Compound  Space group  Method  Remark  Result
TiCo14Sn  P-62m  ML-r2SCAN  -  cohesive energy 4.6 eV/atom
a-ZrO2-TeO2-MgO (24 mol% TeO2 and 13 mol% MgO, balance ZrO2)  -  ML-r2SCAN+rVV10  a learned potential made the glass  mean bond length 2.09 Å